Estimates, from a fitted model

Table. ML-estimated forbidden gap [eV].
YbNbNi2O6, 2.75
AgGaCl<sub>4</sub>O<sub>12</sub>, 3.88
Nd<sub>0.03</sub>Gd<sub>0.97</sub>H<sub>2</sub>NO<sub>5</sub>, 4.89
Cd0.93Ga0.07Cr2Se3.88, 1.27
Cs<sub>2</sub>Se (cesium selenide), 3.26
Pb<sub>2</sub>Al<sub>10</sub>Be<sub>3</sub>Na<sub>6</sub>O<sub>23</sub>, 4.66
S<sub>1.36</sub>Se<sub>0.64</sub>W, 1.91
CoHg<sub>2</sub>Tl<sub>2</sub>Cl<sub>8</sub>, 3.05
NaBa<sub>10</sub>P<sub>7</sub>O<sub>28</sub>, 6.63
Ba0.75Hg0.25I2, 3.33
K2Dy2Ge3O10, 4.81
Rb<sub>2.2</sub>Tl<sub>0.8</sub>Nb<sub>2</sub>AsS<sub>11</sub>, 1.92
Ti<sub>4</sub>Rb<sub>5</sub>F<sub>21</sub>, 5.73
Rb<sub>2</sub>Si<sub>2</sub>Zn<sub>3</sub>S<sub>8</sub>, 3.94
KSiNbS<sub>5</sub> (P-1), 1.89
HgSn<sub>2</sub>TeSe<sub>4</sub>, 0.86
Y<sub>2</sub>MnO<sub>4</sub>, 3.77
GdNdO<sub>3</sub>, 5.33
YV<sub>0.97</sub>Cr<sub>0.03</sub>Te<sub>4</sub>, 0.24
VKS<sub>3</sub>, 1.28
Mg<sub>1.97</sub>Hg<sub>0.03</sub>SnS<sub>4</sub>, 2.63
ZnBaSe<sub>2</sub>, 2.68
Rb2AgLaBr6, 3.96
K2Ga3AgSe6, 1.94
InAs<sub>0.56</sub>P<sub>0.44</sub>, 0.80
CrLaOSe<sub>2</sub>, 0.95
CeSeF, 2.07
GeAlBO4, 4.32
ZnCu<sub>3</sub>Te<sub>2</sub>Br<sub>4</sub>, 1.95
Ba<sub>0.8</sub>Sr<sub>0.2</sub>Ho<sub>2</sub>CoO<sub>5</sub>, 2.29
GaCdCuS<sub>3</sub>, 2.24
H2TeWO6, 3.91